Estimated by a model fitted to DFT

{"formula": "α-quartz SiO2", "case": "complex of a P dopant on an O site and an As dopant on a Si site", "xc": "ML-predicted DFT-HSE06", "binding energy (positive if they attract) (As_Si(+1) + P_O(+2) → As_Si–P_O(+3)) [eV]": 0.18}
{"formula": "zinc-blende GaAs", "case": "complex of a Mg dopant on a Ga site and a Mg dopant on a Ga site", "xc": "ML-predicted DFT-HSE06", "remark": "shallow levels aren't counted", "transition level above valence band (-1/-2) [eV]": 0.27}
{"formula": "4H-SiC", "case": "complex of an Au dopant on a Si site and an As dopant on a Si site", "xc": "ML-DFT-HSE06", "remark": "shallow levels aren't counted", "transition level above valence band (0/-1) [eV]": 1.51}
{"formula": "HfO2", "sg": "Pca21", "case": "Mg on Hf's site next to Sn on Hf's site", "xc": "ML-estimated DFT-HSE06", "remark": "shallow levels aren't counted", "transition level below conduction band (0/-2) [eV]": 4.79}
{"formula": "CdTe", "sg": "F-43m", "case": "Ru migration by the interstitial mechanism, zinc-blende, charge +1", "xc": "ML-predicted DFT-r2SCAN", "migration barrier [eV]": 0.65}
{"formula": "diamond cubic Si", "sg": "Fd-3m, cubic", "case": "complex of a Ni interstitial and a Be substitutional", "xc": "surrogate DFT-HSE06", "binding energy (positive if they attract) (Be_Si(-2) + Ni_i(0) → Be_Si–Ni_i(-2)) [eV]": 0.24}
{"formula": "corundum (Al2O3)", "case": "complex of a Mg dopant on an Al site and an In dopant on an Al site", "xc": "surrogate DFT-HSE06", "binding energy (positive if they attract) (In_Al(0) + Mg_Al(-1) → In_Al–Mg_Al(-1)) [eV]": 0.02}
{"formula": "α-quartz GeO2", "sg": "P3121", "case": "Ba on Ge's site next to Y on Ge's site", "xc": "ML-DFT-HSE06", "binding energy (positive if they attract) (between neutral defects) [eV]": -0.23}
{"formula": "wurtzite BeO", "sg": "P63mc", "case": "La on Be's site next to interstitial N", "xc": "ML-estimated DFT-HSE06", "remark": "shallow levels aren't counted", "transition level above valence band (0/-2) [eV]": 6.51}
{"formula": "monoclinic Ga2O3", "case": "complex of a P dopant on an O site and a La dopant on a Ga site", "xc": "surrogate DFT-HSE06", "binding energy (positive if they attract) (La_Ga(0) + P_O(0) → La_Ga–P_O(0)) [eV]": -0.1}
{"formula": "α-GaN", "case": "complex of a Re dopant on a Ga site and a Fe dopant on a Ga site", "xc": "surrogate DFT-HSE06", "remark": "shallow levels aren't counted", "transition level above valence band (0/-1) [eV]": 2.91}
{"formula": "cubic Y2O3", "sg": "Ia-3", "case": "C on O's site next to a vacancy of Y", "xc": "ML-estimated DFT-HSE06", "remark": "shallow levels aren't counted", "transition level above valence band (+1/0) [eV]": 3.42}
{"formula": "HfZrO4", "sg": "Pc, monoclinic", "case": "complex of a Te dopant on an O site and a Re dopant on a Zr site, alloy in an ordered configuration", "xc": "estimated DFT-HSE06", "binding energy (positive if they attract) (Re_Zr(-3) + Te_O(-2) → Re_Zr–Te_O(-5)) [eV]": 0.94}
{"formula": "zincite (ZnO)", "case": "complex of a P dopant on a Zn site and a Ga dopant on an O site", "xc": "ML-DFT-HSE06", "binding energy (positive if they attract) (Ga_O(-1) + P_Zn(+1) → Ga_O–P_Zn(0)) [eV]": 2.12}
{"formula": "hexagonal La2O3", "case": "complex of a F interstitial and a Zr dopant on a La site", "xc": "surrogate DFT-HSE06", "binding energy (positive if they attract) (Zr_La(-1) + F_i(-1) → Zr_La–F_i(-2)) [eV]": 0.3}
{"formula": "InP", "sg": "F-43m", "case": "W migration by the interstitial mechanism, zinc-blende, charge +6", "xc": "surrogate DFT-r2SCAN", "migration barrier [eV]": 2.57}
{"formula": "cubic diamond (C)", "case": "complex of a Sb substitutional and a Mg substitutional", "xc": "ML-DFT-HSE06", "remark": "shallow levels aren't counted", "transition level above valence band (0/-1) [eV]": 3.69}